## CoCa deposited on a-HfO2
ML-r²SCAN results
remark: a learned potential made the glass; this method failed a lab check
effective gate work function φm,eff: 3.25 eV

## crystalline TaWN2 on amorphous Al2O3
ML-r²SCAN results
remark: a learned potential made the glass; this method failed a lab check
effective gate work function φm,eff: 4.83 eV

## crystalline Be deposited on a-HfSiO4
ML-r²SCAN results
remark: a learned potential made the glass; this method failed a lab check
effective gate work function φm,eff: 4.34 eV

## crystalline VPb deposited on a-HfO2, with 4.5 O/nm² at the interface
ML-r²SCAN results
remark: a learned potential made the glass; this method failed a lab check
effective gate work function φm,eff: 4.22 eV

## Ru3Ga deposited on a-HfO2
ML-r²SCAN results
remark: a learned potential made the glass; this method failed a lab check
effective gate work function φm,eff: 4.29 eV

## crystalline Ru3Ta deposited on a-ZrO2
ML-r²SCAN results
remark: a learned potential made the glass; this method failed a lab check
effective gate work function φm,eff: 4.16 eV

## CdCo deposited on a-HfO2, with 7 O/nm² at the interface
ML-r²SCAN results
remark: a learned potential made the glass; this method failed a lab check
effective gate work function φm,eff: 4.81 eV

## Mo3Co deposited on a-HfO2
ML-r²SCAN results
remark: a learned potential made the glass; this method failed a lab check
effective gate work function φm,eff: 3.92 eV

## crystalline Ni3NbC4 on amorphous HfO2 with 7 O/nm² between them
ML-r²SCAN results
remark: a learned potential made the glass; this method failed a lab check
effective gate work function φm,eff: 4.55 eV

## crystalline Zn on amorphous HfSiO4 with 7 O/nm² between them
ML-r²SCAN results
remark: a learned potential made the glass; this method failed a lab check
effective gate work function φm,eff: 4.71 eV

## crystalline NiCa deposited on a-ZrO2, with 4.5 O/nm² at the interface
ML-r²SCAN results
remark: a learned potential made the glass; this method failed a lab check
effective gate work function φm,eff: 3.53 eV

## Cr3Ni deposited on a-HfSiO4
ML-r²SCAN results
remark: a learned potential made the glass; this method failed a lab check
effective gate work function φm,eff: 4.31 eV

## largely disordered MgSr deposited on a-HfO2
ML-r²SCAN results
remark: a learned potential made the glass; this method failed a lab check
effective gate work function φm,eff: 3.22 eV

## crystalline Ti3VC4 deposited on a-Al2O3
ML-r²SCAN results
remark: a learned potential made the glass; this method failed a lab check
effective gate work function φm,eff: 4.39 eV

## Nb3Ru on amorphous ZrO2
ML-r²SCAN results
remark: a learned potential made the glass; this method failed a lab check
effective gate work function φm,eff: 3.94 eV

## crystalline HfPdC2 deposited on a-Al2O3
ML-r²SCAN results
remark: a learned potential made the glass; this method failed a lab check
effective gate work function φm,eff: 4.27 eV

## largely disordered LuTi deposited on a-ZrO2, with 7 O/nm² at the interface
ML-r²SCAN results
remark: a learned potential made the glass; this method failed a lab check
effective gate work function φm,eff: 3.44 eV

## Ga3Zr deposited on a-Al2O3
ML-r²SCAN results
remark: a learned potential made the glass; this method failed a lab check
effective gate work function φm,eff: 3.99 eV

## Hf3Pb deposited on a-SiO2
ML-r²SCAN results
remark: a learned potential made the glass; this method failed a lab check
effective gate work function φm,eff: 4.04 eV

## Ta3Ru deposited on a-Al2O3
ML-r²SCAN results
remark: a learned potential made the glass; this method failed a lab check
effective gate work function φm,eff: 3.91 eV

## crystalline Ti3V on amorphous Al2O3
ML-r²SCAN results
remark: a learned potential made the glass; this method failed a lab check
effective gate work function φm,eff: 3.67 eV

## In3Ni on amorphous Al2O3
ML-r²SCAN results
remark: a learned potential made the glass; this method failed a lab check
effective gate work function φm,eff: 4.00 eV

## crystalline VWN2 deposited on a-HfO2
ML-r²SCAN results
remark: a learned potential made the glass; this method failed a lab check
effective gate work function φm,eff: 3.91 eV

## largely disordered Be3Ir deposited on a-Al2O3, with 7 O/nm² at the interface
ML-r²SCAN results
remark: a learned potential made the glass; this method failed a lab check
effective gate work function φm,eff: 4.06 eV